Estimated by a model fitted to DFT

At the ML-estimated HSE06 hybrid DFT level, C on Hf's site next to Nb on Hf's site in HfO2 (space group Pca21) (remark: shallow levels aren't counted) shows a transition level ε(-2/-1) measured from the VBM of 4.3 eV.
According to ML-HSE06 hybrid DFT, a complex of substitutional Cl on the Si site and a C-on-Si antisite defect in β-SiC (remark: shallow levels aren't counted) has a transition level ε(0/+1) measured from the VBM of 1.89 eV.
According to estimated HSE06 hybrid DFT, a complex of substitutional Mo on the Zr site and substitutional F on the O site in baddeleyite (ZrO2) (remark: shallow levels aren't counted) has a transition level ε(+2/+3) measured from the VBM of 2.5 eV.